Output of a DFT surrogate for real and hypothetical materials:

| Formula | Space group | Functional | Crystallographic density Dx [g/cc] |
|---|---|---|---|
| ordered TiRu2Sn0.5Si0.5 | I41/amd | ML-r2SCAN+rVV10 | 9.5 |